Within an ML model of the study of a defect (r2SCAN, against HSE06's band edges), a Si_P center in InBaP [P3m1] (remark: further charges may be stable) is found to have a ΔHf of the defect at EF = E_VBM + Eg/2 in its most favorable growth limit of 0.73 eV.
Within ML-r2SCAN+rVV10 with HSE06 band edges, R-3m PtCoO2(11-20) on Ia-3 In2O3(100) (remark: this method failed a lab check) is found to have an Ec − EF at the interface of 0.10 eV.
Cu₂BiO₄ [C2/c] (evaluated at temperature T = 300 K) was studied in ML-r2SCAN+U, where its isotopically pure lattice thermal conductivity equals 5.0 W/m·K.
Sr2La6MgO12 [P-43n] was studied in ML-DFT-HSE06, where its electronic contribution to the dielectric constant equals 3.90.
Within ML-r2SCAN+rVV10, Pm-3m FeRh(110) on F-43m AlP(110) (remark: this method failed a lab check) is found to have a work of separation W_sep of 2.53 J/m².
Within ML-r2SCAN+rVV10, the (110) surface of Ba2Y2O5 [P4mm] is found to have a surface energy per unit area of 0.95 J/m².
Na₂K₂TeS [P4mm] was studied in ML-DFT-HSE06, where its estimated E_gap equals 3.02 eV.
Within ML-DFT-r2SCAN, a-Sn₂₇Ge₁₅Te₅₈ (at.%) (remark: a learned potential made the glass) is found to have a static dielectric constant of 39.4.
Within ML-r2SCAN on a learned potential's paths, vacancy-mediated Ag self-diffusion in CdAg₂Ba₂O₂Se₂ [I4/mmm] (ion charge: 1, path: the easiest) is found to have a migration barrier of 0.14 eV.
Within ML-DFT-r2SCAN, AlMn₃Ca₂ [R3̄m] is found to have a G of 37.3 GPa.
Within ML-r2SCAN with HSE06's shift, a-Zr₀.₇₃P₀.₂₇O₁.₉₈N₀.₁ (remark: a learned potential made the glass; this method failed a lab check) is found to have an estimated Tauc gap of 4.70 eV.
a film of BaF₂(111) on Si₂N₂O(110) was studied in ML-r2SCAN+rVV10 with HSE06 band edges, where its valence-band offset (BaF₂ minus Si₂N₂O) equals -3.05 eV.
TmIrGa [Pnma] was studied in ML-DFT-r2SCAN, where its G equals 36.6 GPa.
Cu₂LaSiP [I4mm] was studied in ML-DFT-r2SCAN, where its bulk modulus B equals 112 GPa.
V(110) on diamond-type C(111) was studied in ML-r2SCAN+rVV10 with HSE06 band edges, where its Ec − EF at the interface equals 3.98 eV.
Zn₃Ir₂Ba(130) [Cmcm] was studied in ML-r2SCAN+D4, where its E_vac − EF equals 3.40 eV.